{"formula": "monoclinic YPd5In2", "sg": "No. 13", "xc": "ML-DFT (r2SCAN)", "estimated energy band gap [eV]": 0.0}